Estimates, from a fitted model

# ML-estimated formation enthalpy [eV/atom]; ML-estimated Debye temperature θ_D [kelvin]
Mn2PbO4 | -1.79 340
LaO2 | -3.27 412
Yb2Mg | -0.11 155
iridium(III) selenide (Ir2Se3) | -0.37 281
bismuth selenochloride (BiSeCl) | -0.67 149
Ge2Ru | -0.27 444
Rb0.95Cs0.05Cl (Fm-3m, No. 225) | -2.24 164
Mo2FePt | -0.17 372
Pr2TmAs2P | -1.65 297
AlAu2 | -0.34 211
Al3Sn (P63/mmc, No. 194) | -0.01 287
Ba3Hg2 | -0.45 123
Li3Ho3Be2Sn4 | -0.55 291
barium hexafluoropalladate (BaPdF6) | -2.55 261
Fe2Mo3Se18.565H15.5O1.185 | -0.29 184
KNdB2WO8 | -2.79 377